Predictions of a model fitted to DFT for possibly hypothetical materials (not calculations).

| Compound | Symmetry | System | Method | Azimuthally averaged tensile surface stress [N/m] |
|---|---|---|---|---|
| AlPO4 | P6222 | (10-13) surface | ML-r2SCAN meta-GGA | 1.56 |